# Properties predicted by machine learning for materials that may not exist

We ran ML-r2SCAN on monoclinic InPd₁₂Mg₃ (P2₁/m, No. 11) and found that its formation energy is -0.5 eV/atom.

When Sr7Ca2Mn5O20 (R-3m) is calculated with ML-HSE06, the electronic permittivity is 4.4.

When hexagonal C₂₆H₂₀N₂ (P6₃mc, No. 186) is calculated with ML-r²SCAN+rVV10, the formation energy is 0.1 eV/atom.

We ran ML-r2SCAN on the (10-10) surface of Sc3Zr3InAl (R-3m) and found that its adsorption energy of H by r2SCAN is -1.2 eV.

When monoclinic Nb₂Hf₃ (C2/m, No. 12) is calculated with ML-r2SCAN, the estimated band gap is 0.0 eV.

When Al₀.₄₅B₀.₄₄La₀.₁₁O₁.₃₄₈N₀.₁₀₁ glass is calculated with ML-r2SCAN (remark: a learned potential made the glass), the static dielectric constant is 8.

When monoclinic Ga₂C₄As₂N₂H₁₆S₇ (C2/c, No. 15) is calculated with ML-HSE06 with spin-orbit coupling where it matters, over all directions, the mean electron effective mass is 1.8 m_e.

We ran ML-HSE06 on a substitutional Li impurity at the Mg site (Li_Mg) in cubic magnesium telluride (MgTe) (F4̄3m, No. 216) (remark: further charges may be stable) and found that its transition level above valence band (0/-1) is 0.6 eV.